These calculated values have been blurred a little, so none is exact

InGaZnO4 [P2/m], nearest-neighbour configuration of a single W atom replacing In and an interstitial O atom, an ordered alloy by approximate HSE06 → energy gain upon W_In(+1) + O_i(0) → W_In–O_i(+1) 2.25 eV
zinc-blende GaAs [F-43m], Te at a site normally held by As as a nearest neighbour of the Si_Ga substitutional defect by approximate HSE06 → energy of the +2/0 transition above the valence band top 1.14 eV
polar orthorhombic HfO2 [Pca21], Sc_Hf-Ta_Hf pair by approximate HSE06 → 0/-1 charge-state transition energy above the VBM 4.94 eV
4H-SiC, nearest-neighbor pair of an O interstitial and an extra, interstitial C atom by approximate HSE06 → 0/-1 thermodynamic level below the CBM 1.09 eV
wurtzite GaN [P63mc], substitutional Ca on the Ga site and As substituting for N on neighbouring sites by approximate HSE06 (remark: As_N–Ca_Ga can rearrange into a lower defect) → reaction energy gain for As_N(+1) + Ca_Ga(+1) → As_N–Ca_Ga(+2) 1.09 eV
α-Al2O3, C substituting for O directly beside substitutional Ti on the Al site by approximate HSE06 → charge-conserving binding energy for C_O(-1) + Ti_Al(+1) → C_O–Ti_Al(0) 1.52 eV
Hf0.5Zr0.5O2 in hafnia's polar orthorhombic form, with Hf and Zr in alternate (001) planes, complex of Al occupying one Zr site and one N atom in place of a host O atom at nearest-neighbour separation by approximate HSE06 → +1/-1 level relative to the VBM 2.1 eV